Machine-learning estimates, not calculations

Within ML-predicted DFT-HSE06, a defect pair of a substitutional Nb impurity at the Hf site and a substitutional Na impurity at the Hf site (Nb_Hf–Na_Hf) in monoclinic HfO2 in No. 14 is found to have a binding energy (Na_Hf^{1-} + Nb_Hf^{1+} ⇌ (Na_Hf–Nb_Hf)^{0}, energy cost of separating the pair) of 0.44 eV.

Within ML-DFT-HSE06, Sb on Si's site next to interstitial Fe in 4H-SiC in P63mc is found to have a binding energy (Sb_Si^{1+} + Fe_i^{1+} ⇌ (Sb_Si–Fe_i)^{2+}, energy cost of separating the pair) of -0.58 eV.

A defect pair of a substitutional Si impurity at the O site and a substitutional Mg impurity at the Al site (Si_O–Mg_Al) in sapphire (Al2O3) was studied in ML-estimated DFT-HSE06 (remark: shallow levels aren't counted), where its E(5+/3+) - E_VBM equals 2.03 eV.